Machine-learning estimates, not calculations

According to estimated hybrid DFT (HSE06), Se on O's site next to interstitial H in monoclinic HfO2 (space group P21/c) has a binding energy of the complex (positive = bound) for (Se_O-H_i)^{•••••} from Se_O^{••••} + H_i^{•} of -0.55 eV.
At the ML-hybrid DFT (HSE06) level, interstitial boron (B_i) diffusion in bulk 2H-WSe2 (1- charge state) shows a migration barrier of 1.31 eV.
According to ML-predicted hybrid DFT (HSE06), a magnesium–nitrogen defect pair (Mg_Si–N_Si) in diamond cubic Si (space group Fd-3m) has a binding energy of the complex (positive = bound) for (Mg_Si-N_Si)′ from Mg_Si′ + N_Si^{×} of 2.5 eV.
According to surrogate hybrid DFT (HSE06), Zn on Ge's site next to interstitial Cu in diamond-cubic Ge (space group Fd-3m) has a binding energy of the complex (positive = bound) for neutral defects of 1.52 eV.
At the surrogate hybrid DFT (HSE06) level, a hafnium–lithium defect pair (Hf_Ga–Li_Ga) in wurtzite GaN (space group P63mc) shows a binding energy of the complex (positive = bound) for (Hf_Ga-Li_Ga)′ from Hf_Ga^{•} + Li_Ga′′ of 1.19 eV.
According to ML-hybrid DFT (HSE06), a copper–manganese defect pair (Cu_i–Mn_i) in ceria (CeO2) has a binding energy of the complex (positive = bound) for (Cu_i-Mn_i)^{•••••} from Cu_i^{••} + Mn_i^{•••} of -0.31 eV.
At the estimated hybrid DFT (HSE06) level, interstitial zinc (Zn_i) diffusion in 3C-SiC (neutral charge state) shows a migration barrier of 1.6 eV.
According to estimated hybrid DFT (HSE06), an arsenic–titanium defect pair (As_Ga–Ti_Ga) in cubic GaAs (remark: shallow levels aren't counted) has a charge-state transition level (2+/+) referenced to the VBM of 0.35 eV.
At the ML-estimated hybrid DFT (HSE06) level, a titanium–hydrogen defect pair (Ti_Ga–H_i) in 3C-GaP (remark: shallow levels aren't counted) shows a charge-state transition level (2+/+) referenced to the VBM of 0.44 eV.
According to estimated hybrid DFT (HSE06), a zirconium–vacancy defect pair (Zr_Ca–V_Ca) in fluorite CaF2 has a binding energy of the complex (positive = bound) for (Zr_Ca-V_Ca)^{×} from Zr_Ca^{••} + V_Ca′′ of 1.8 eV.
According to ML-hybrid DFT (HSE06), Sb on Sn's site next to interstitial Li in rutile SnO2 (space group P42/mnm) has a binding energy of the complex (positive = bound) for (Sb_Sn-Li_i)^{••} from Sb_Sn^{•} + Li_i^{•} of -0.37 eV.
At the surrogate hybrid DFT (HSE06) level, a calcium–gallium defect pair (Ca_Ge–Ga_O) in α-quartz GeO2 (space group P3121) (remark: shallow levels aren't counted) shows a charge-state transition level (−/2−) referenced to the VBM of 5.15 eV.
According to ML-estimated hybrid DFT (HSE06), a silicon–tin defect pair (Si_Al–Sn_Al) in corundum (Al2O3) has a binding energy of the complex (positive = bound) for (Si_Al-Sn_Al)^{×} from Si_Al^{•} + Sn_Al′ of 0.69 eV.
At the surrogate hybrid DFT (HSE06) level, Be on Mg's site next to Y on Mg's site in MgO (space group Fm-3m) (remark: shallow levels aren't counted) shows a charge-state transition level (2+/+) referenced to the VBM of 0.05 eV.
According to ML-estimated DFT (r2SCAN), V_Ta-mediated Pd_Ta diffusion in rock-salt TaC has a migration barrier of 4.22 eV.
At the ML-hybrid DFT (HSE06) level, interstitial vanadium diffusion in ordered crystalline ZnGaInO4 (2+ charge state) shows a migration barrier of 1.11 eV.